CuNpO6 (C2/m); ML-r2SCAN+rVV10 shifted to the HSE06 gap; RI (long-wavelength limit) 2.46
Gd7BI17Cl7 (P1); ML-r2SCAN+rVV10 shifted to the HSE06 gap; RI (long-wavelength limit) 1.99
Rb3Ca(AsO4)2 (C2/m); ML-r2SCAN shifted to the HSE06 gap; RI (long-wavelength limit) 1.71
K7ZnLu2B15O30 (R32); ML-r2SCAN shifted to the HSE06 gap; RI (long-wavelength limit) 1.530
C16H14LiN6S4 (P-1); ML-r2SCAN+rVV10 shifted to the HSE06 gap; RI (long-wavelength limit) 1.95
Rb3B6S10Br (P21/m); ML-r2SCAN shifted to the HSE06 gap; RI (long-wavelength limit) 1.99
Rb3La2PrTe6 (C2/m); ML-r2SCAN+rVV10 shifted to the HSE06 gap; RI (long-wavelength limit) 2.42
KAg5Te3 (P42/mnm); ML-r2SCAN+rVV10 shifted to the HSE06 gap; RI (long-wavelength limit) 3.25
Na4PdSiS6 (P1); ML-r2SCAN+rVV10 shifted to the HSE06 gap; RI (long-wavelength limit) 2.35
P2OS2 (P-1); ML-r2SCAN+rVV10 shifted to the HSE06 gap; RI (long-wavelength limit) 2.32
Na3LiCa4GaF15 (P21); ML-r2SCAN shifted to the HSE06 gap; RI (long-wavelength limit) 1.411
Sr2ScSbO6 (P21/c); ML-r2SCAN shifted to the HSE06 gap; RI (long-wavelength limit) 1.90